{"formula": "Ba3CaAu2", "sg": "C2/m", "xc": "ML-DFT (r2SCAN)", "bulk modulus [GPa]": 16}